Values estimated by a neural network for possibly hypothetical materials.

Formula, Functional, Remark, Result
SrZrO3 (100) (Pm-3m)/PdS2 (001) (Pbca) stack, ML-r2SCAN+rVV10 with HSE06 band edges, -, barrier height for holes going from SrZrO3 to PdS2 -0.8 eV
BeS (110) (F-43m)/Sr4As2O (101) (I4/mmm) stack, ML-r2SCAN+rVV10 with HSE06 band edges, -, barrier height for holes going from BeS to Sr4As2O -2.5 eV
PdS (001) (P42/m)/Zn2V2O7 (110) (C2/m) stack, ML-r2SCAN+rVV10 with HSE06 band edges, -, barrier height for holes going from PdS to Zn2V2O7 2.1 eV
YSF (10-10) (P63/mmc)/CdTe (110) (F-43m) stack, ML-r2SCAN+rVV10 with HSE06 band edges, -, barrier height for holes going from YSF to CdTe -1.7 eV
C (110) (Fd-3m)/LaGaO3 (001) (Pnma) stack, ML-r2SCAN+rVV10 with HSE06 band edges, -, barrier height for holes going from C to LaGaO3 2.2 eV
BaWO4 (001) (I41/a)/GeTe (111) (Fm-3m) stack, ML-r2SCAN+rVV10 with HSE06 band edges, -, barrier height for holes going from BaWO4 to GeTe -4.3 eV
KSmS2 (0001) (R-3m)/La2Zr2O7 (110) (Fd-3m) stack, ML-r2SCAN+rVV10 with HSE06 band edges, 4f levels left out, barrier height for holes going from KSmS2 to La2Zr2O7 2.2 eV
La2Hf2O7 (110) (Fd-3m)/Cu2ZnGeS4 (001) (I-42m) stack, ML-r2SCAN+rVV10 with HSE06 band edges, -, barrier height for holes going from La2Hf2O7 to Cu2ZnGeS4 -2.4 eV
AgLaOS (001) (P4/nmm)/MgF2 (100) (P42/mnm) stack, ML-r2SCAN+rVV10 with HSE06 band edges, -, barrier height for holes going from AgLaOS to MgF2 6.6 eV
"ZrS3 (001) (P21/m)/Si (100) (Fd-3m) stack, coincidence cell 4", ML-r2SCAN+rVV10 with HSE06 band edges, -, barrier height for holes going from ZrS3 to Si -0.8 eV
Ca2SiO4 (010) (Pnma)/PbClF (001) (P4/nmm) stack, ML-r2SCAN+rVV10 with HSE06 band edges, -, barrier height for holes going from Ca2SiO4 to PbClF 0.2 eV
LaCuOS (001) (P4/nmm)/Cu2HgSiTe4 (103) (I-42m) stack, ML-r2SCAN+rVV10 with HSE06 band edges, -, barrier height for holes going from LaCuOS to Cu2HgSiTe4 -0.2 eV
YScO3 (001) (Pnma)/Bi2In4S9 (001) (P21/m) stack, ML-r2SCAN+rVV10 with HSE06 band edges, -, barrier height for holes going from YScO3 to Bi2In4S9 -1.1 eV
HfO2 (100) (P42/nmc)/Te (10-10) (P3121) stack, ML-r2SCAN+rVV10 with HSE06 band edges, -, barrier height for holes going from HfO2 to Te -2.6 eV
Cs2O (10-14) (R-3m)/SmSI (0001) (R-3m) stack, ML-r2SCAN+rVV10 with HSE06 band edges, 4f levels left out, barrier height for holes going from Cs2O to SmSI 2.2 eV
P63/mmc K3Sb(0001) on F-43m GaSb(110), ML-r2SCAN+rVV10 with HSE06 band edges, -, barrier height for holes going from K3Sb to GaSb 0.1 eV